Machine-learning estimates, not calculations

Compound; Symmetry; System; Functional; Result
zinc-blende ZnSe; -; Ta substitutional on Zn complexed with a Ga substitutional on Zn; ML-estimated HSE; pairing energy for Ga_Zn[+] + Ta_Zn[-] ⇌ (Ga_Zn–Ta_Zn)[0] (positive = bound) 0.5 eV
hexagonal GaN; -; Ti substitutional on Ga complexed with a Mn substitutional on Ga; ML-predicted HSE; pairing energy for neutral pair from neutral constituents (positive = bound) 1.92 eV
diamond cubic Si; Fd-3m, no. 227; Co interstitial complexed with As at a substitutional site; surrogate HSE; pairing energy for Fermi level in the middle of the gap (positive = bound) -0.51 eV
2H-WSe2; P63/mmc; B on W's site next to Ta on W's site; estimated HSE; pairing energy for B_W[-] + Ta_W[-] ⇌ (B_W–Ta_W)[2-] (positive = bound) -0.29 eV
monoclinic HfO2; P2_1/c, no. 14; Ti substitutional on Hf complexed with an Ag substitutional on Hf; ML-estimated HSE; pairing energy for Fermi level at the conduction band minimum (positive = bound) -0.79 eV
alpha-Al2O3; -; Al-site vacancy complexed with a Be substitutional on Al; ML-HSE; pairing energy for neutral pair from neutral constituents (positive = bound) 1.04 eV
3C-SiC; F-43m, no. 216; vanadium interstitial complexed with a P substitutional on C; estimated HSE; pairing energy for P_C[+] + vanadium_i[0] ⇌ (P_C–vanadium_i)[+] (positive = bound) 0.21 eV
cubic BAs; -; O interstitial complexed with a P substitutional on As; ML-HSE; pairing energy for P_As[0] + O_i[0] ⇌ (P_As–O_i)[0] (positive = bound) 0.43 eV
cubic Sc2O3; -; Mg substitutional on Sc complexed with a Ca substitutional on Sc; ML-HSE; pairing energy for Ca_Sc[0] + Mg_Sc[+] ⇌ (Ca_Sc–Mg_Sc)[+] (positive = bound) 0.89 eV
2H-MoS2; P6_3/mmc, no. 194; S-site vacancy complexed with a Sc substitutional on Mo; ML-estimated HSE; pairing energy for Fermi level at the conduction band minimum (positive = bound) -0.22 eV
periclase (MgO); -; Cl interstitial complexed with a C interstitial; ML-HSE; pairing energy for C_i[2-] + Cl_i[-] ⇌ (C_i–Cl_i)[3-] (positive = bound) 0.16 eV
wurtzite AlN; -; Zr substitutional on Al complexed with an O substitutional on N; estimated HSE; pairing energy for neutral pair from neutral constituents (positive = bound) 1.43 eV
BN; F-43m, no. 216; Nb substitutional on B complexed with a C substitutional on N; surrogate HSE; pairing energy for C_N[-] + Nb_B[+] ⇌ (C_N–Nb_B)[0] (positive = bound) 1.16 eV
diamond-cubic Ge; -; N interstitial complexed with Sb at a substitutional site; surrogate HSE; pairing energy for Fermi level at the valence band maximum (positive = bound) -0.05 eV
zinc-blende ZnS; -; Li interstitial complexed with a Zn-site vacancy; estimated HSE; pairing energy for V_Zn[0] + Li_i[+] ⇌ (V_Zn–Li_i)[+] (positive = bound) 0.8 eV
rutile (TiO2); -; Sn substitutional on Ti complexed with a Li substitutional on Ti; ML-HSE; pairing energy for Fermi level at the host's own trapped hole's level (positive = bound) 0.03 eV
cubic GaAs; -; F interstitial complexed with a Ga-on-As antisite; ML-predicted HSE; pairing energy for Ga_As[-] + F_i[-] ⇌ (Ga_As–F_i)[2-] (positive = bound) 0.1 eV
alpha-quartz SiO2; -; P substitutional on Si complexed with a Nb substitutional on Si; ML-HSE; pairing energy for Nb_Si[-] + P_Si[-] ⇌ (Nb_Si–P_Si)[2-] (positive = bound) 0.56 eV
ZrSiO4; I4_1/amd, no. 141; O-site vacancy complexed with a Li substitutional on Si; ML-estimated HSE; pairing energy for Li_Si[+] + V_O[2+] ⇌ (Li_Si–V_O)[3+] (positive = bound) 1.31 eV
rutile GeO2; P42/mnm; Si on Ge's site next to Y on Ge's site; ML-predicted HSE; pairing energy for neutral pair from neutral constituents (positive = bound) 0.32 eV
cubic In2O3; -; Be interstitial complexed with an In-on-O antisite; ML-estimated HSE; pairing energy for In_O[3+] + Be_i[2+] ⇌ (In_O–Be_i)[5+] (positive = bound) -1.53 eV
HfZrO4; Pc, no. 7; Cr interstitial complexed with a Be interstitial, alloy in an ordered configuration; ML-predicted HSE; pairing energy for Be_i[2+] + Cr_i[4+] ⇌ (Be_i–Cr_i)[6+] (positive = bound) -0.78 eV
zinc-blende GaP; F-43m, no. 216; Li interstitial complexed with an Y substitutional on Ga; ML-predicted HSE; pairing energy for Fermi level at the conduction band minimum (positive = bound) 0.13 eV
HfSiO4; I41/amd; Ba on Hf's site next to F on O's site; ML-estimated HSE; pairing energy for Ba_Hf[-] + F_O[+] ⇌ (Ba_Hf–F_O)[0] (positive = bound) 1.11 eV
CuAu-I ordered InGaAs2; P-4m2; Fe on Ga's site next to interstitial Li, an ordered alloy; ML-HSE; pairing energy for Fe_Ga[-] + Li_i[+] ⇌ (Fe_Ga–Li_i)[0] (positive = bound) 0.48 eV
monoclinic Ga2O3; -; Li interstitial complexed with a Cl substitutional on O; estimated HSE; pairing energy for neutral pair from neutral constituents (positive = bound) -0.35 eV
InGaZnO4; P2/m, no. 10; W substitutional on In complexed with a F substitutional on O, alloy in an ordered configuration; estimated HSE; pairing energy for F_O[+] + W_In[2+] ⇌ (F_O–W_In)[3+] (positive = bound) -0.61 eV
wurtzite BeO; -; Zn substitutional on Be complexed with a W substitutional on Be; ML-predicted HSE; pairing energy for Fermi level at the valence band maximum (positive = bound) -1.33 eV
CaF2; Fm-3m, no. 225; C interstitial complexed with a Zn substitutional on Ca; ML-HSE; pairing energy for Zn_Ca[0] + C_i[0] ⇌ (Zn_Ca–C_i)[0] (positive = bound) 1.1 eV
rhombohedral LaAlO3; R-3c, no. 167; Mo substitutional on Al complexed with a Mg substitutional on Al; surrogate HSE; pairing energy for Fermi level at the conduction band minimum (positive = bound) -0.07 eV
A-type La2O3; -; Te substitutional on O complexed with a Br substitutional on O; ML-estimated HSE; pairing energy for Br_O[+] + Te_O[2+] ⇌ (Br_O–Te_O)[3+] (positive = bound) 0.43 eV
ceria (CeO2); -; Na substitutional on Ce complexed with a Cu substitutional on Ce; estimated HSE; pairing energy for Cu_Ce[3-] + Na_Ce[3-] ⇌ (Cu_Ce–Na_Ce)[6-] (positive = bound) -0.66 eV